Surrogate-model predictions

| compound | space group | case | theory | result |
|---|---|---|---|---|
| β-Ga2O3 | - | nearest-neighbor pair of a Zn_Ga substitution and an In_Ga substitution | surrogate HSE06 | energy released by the reaction In_Ga(0) + Zn_Ga(-1) → In_Ga–Zn_Ga(-1) 0.02 eV |
| monoclinic HfO2 | - | Y-on-Hf substitution and the Mn_Hf substitutional defect side by side | ML-predicted HSE06 | binding energy (attraction positive) for Mn_Hf(-3) + Y_Hf(-1) → Mn_Hf–Y_Hf(-4) -0.55 eV |
| theta-Al2O3 | C2/m | Ca on Al's site next to a vacancy of O | ML-predicted HSE06 | complex binding energy, Ca_Al(-1) + v_O(+2) → Ca_Al–v_O(+1) 2.12 eV |
| 4H-SiC | - | 1NN complex of the N_C substitutional defect with Sb occupying one C site | estimated HSE06 | neutral complex dissociation energy 0.56 eV |
| hexagonal GaN | - | complex of a Ba atom occupying a Ga site and Sc at a Ga site | ML-HSE06 | neutral binding energy 0.13 eV |
| monoclinic ZrO2 | P21/c | one Sc atom in place of a host Zr atom and a vacancy on the Zr sublattice side by side | ML-HSE06 | binding energy for E_F pinned at the conduction band's bottom -0.57 eV |
| InGaZnO4 | P2/m | nearest-neighbor pair of an antimony atom occupying a gallium site and indium substituting for zinc, an ordered alloy | ML-HSE06 | binding energy evaluated at the valence band's top -0.73 eV |
| Hf0.5Zr0.5O2 in hafnia's polar orthorhombic form, with Hf and Zr in alternate (001) planes | - | interstitial Zr with the Li-on-Zr substitution as its nearest neighbour | ML-estimated HSE06 | energy released by the reaction Li_Zr(-3) + Zr_i(+2) → Li_Zr–Zr_i(-1) 2.25 eV |
| diamond cubic Si | Fd-3m | extra, interstitial lithium atom beside interstitial chlorine | ML-HSE06 | binding energy (positive if they attract) (Cl_i(0) + Li_i(+1) → Cl_i–Li_i(+1)) 0.36 eV |
| zinc-blende SiGe | - | P-on-Ge substitution paired with substitutional Pt on the Ge site at nearest-neighbour distance, an ordered alloy | ML-HSE06 | binding energy (positive if they attract) (P_Ge(+1) + Pt_Ge(0) → P_Ge–Pt_Ge(+1)) 0.18 eV |
| cubic GaSb | - | complex of Sc on the Ga site and interstitial Cr | surrogate HSE06 | binding energy of the 0 complex 0.25 eV |
| h-BN | P63/mmc | Re_B substitution paired with a K_i interstitial | ML-HSE06 | complex binding energy for total charge -1 3.47 eV |
| β-Si3N4 | - | Si occupying one N site as a nearest neighbour of Li at a site normally held by Si | ML-estimated HSE06 | energy gain upon Li_Si(-2) + Si_N(+1) → Li_Si–Si_N(-1) 4.06 eV |
| zinc-blende InP | F-43m | extra, interstitial Fe atom beside substitutional La on the In sublattice | estimated HSE06 | binding energy for E_F pinned at the valence band's top 0.21 eV |
| wurtzite AlN | - | complex of a Ca_Al substitution and a Na_Al substitution | ML-predicted HSE06 | binding energy for Ca_Al(-1) + Na_Al(0) → Ca_Al–Na_Al(-1) 0.42 eV |
| zinc-blende GaAs | F-43m | nearest-neighbour configuration of Cl at an interstitial site and a single B atom replacing Ga | surrogate HSE06 | binding energy (positive if they attract) (between neutral defects) 0.43 eV |
| diamond (C) | - | Sn_C substitutional defect paired with an extra Cu atom between lattice sites at nearest-neighbour distance | ML-estimated HSE06 | defect-pair binding energy for Sn_C(0) + Cu_i(-1) → Sn_C–Cu_i(-1) 0.58 eV |
| zincite (ZnO) | - | single In atom replacing Zn immediately neighbouring substitutional Mn on the Zn site | surrogate HSE06 | binding energy of the pair in charge state +2 -0.38 eV |
| anatase TiO2 | I41/amd | Nb_Ti-Be_i pair | ML-predicted HSE06 | binding energy (Fermi level at mid-gap) -0.23 eV |
| germanium | - | Sb_Ge-Mn_i pair | estimated HSE06 | binding energy (positive if they attract) (Sb_Ge(+1) + Mn_i(0) → Sb_Ge–Mn_i(+1)) 0.1 eV |
| molybdenite (MoS2) | P63/mmc | As occupying one S site paired with Be at a site normally held by Mo at nearest-neighbour distance | estimated HSE06 | binding energy (positive if they attract) (As_S(0) + Be_Mo(-1) → As_S–Be_Mo(-1)) 1.13 eV |
| 2H-WSe2 | - | N_Se substitutional defect and the Mg_W substitutional defect on neighbouring sites | ML-estimated HSE06 | binding energy (positive if they attract) (Mg_W(0) + N_Se(0) → Mg_W–N_Se(0)) 0.54 eV |
| zinc-blende BAs | - | single Ca atom replacing B paired with Li at a site normally held by B at nearest-neighbour distance | surrogate HSE06 | energy released by the reaction Ca_B(-1) + Li_B(-2) → Ca_B–Li_B(-3) -0.63 eV |
| zinc-blende CdTe | - | Cr_i-Cu_i pair | estimated HSE06 | energy released by the reaction Cr_i(+1) + Cu_i(+1) → Cr_i–Cu_i(+2) -0.1 eV |
| bixbyite In2O3 | - | Sn occupying one In site adjacent to interstitial Cl | ML-predicted HSE06 | binding energy with pair and constituents neutral -0.45 eV |
| zinc-blende GaP | - | beryllium in place of one gallium atom next to a fluorine atom occupying a phosphorus site | ML-predicted HSE06 | energy lowering upon pairing, Be_Ga(-1) + F_P(+1) → Be_Ga–F_P(0) 0.89 eV |
| alpha-quartz SiO2 | - | interstitial C next to interstitial O | ML-estimated HSE06 | binding energy (positive if they attract) (between neutral defects) 4.18 eV |
| rutile SnO2 | - | nearest-neighbour pair of the Si-on-Sn substitution and N at a site normally held by O | estimated HSE06 | binding energy associated with N_O(+4) + Si_Sn(+1) → N_O–Si_Sn(+5) 1.61 eV |
| MgO | Fm-3m | 1NN complex of the O monovacancy with a single Sr atom replacing Mg | estimated HSE06 | fixed-charge binding energy for Sr_Mg(0) + v_O(0) → Sr_Mg–v_O(0) 0.45 eV |